Estimates for ideal, clean interfaces

| Formula | Functional | Remark | Work of separation [J/m²] |
|---|---|---|---|
| film of tetragonal Mo₅Si₃(100) on anti-Ruddlesden-Popper Ca₄P₂O(001) | ML-predicted r2SCAN+rVV10 | this method failed a lab check: work of separation | 2.07 |
| film of cubic CsHgF₃(100) on orthorhombic LaFeO₃(100) | ML-predicted r2SCAN+rVV10 | - | 1.68 |
| Fm-3m Pt(100) on I4/mmm Ba2ZnN2(001) | ML-predicted r2SCAN+rVV10 | this method failed a lab check: work of separation | 1.72 |
| film of orthorhombic Pd₃B(001) on rhombohedral Y₂C(101̄4) | ML-predicted r2SCAN+rVV10 | - | 2.94 |
| Pm-3m LuMg(110) on Immm V3B4(001) | ML-predicted r2SCAN+rVV10 | - | 3.48 |
| film of hexagonal Mg(0001) on rhombohedral Ge₄As₂Te₇(0001) | ML-predicted r2SCAN+rVV10 | this method failed a lab check: work of separation | 0.65 |
| Pnma SrHfO3(101) on Fd-3m CoCr2O4(100) | ML-predicted r2SCAN+rVV10 | - | 2.19 |
| Pd(111) on a Si-terminated caesium chloride-structured RuSi(111) substrate | ML-predicted r2SCAN+rVV10 | this method has passed no lab check, and failed one on pairs that react | 4.29 |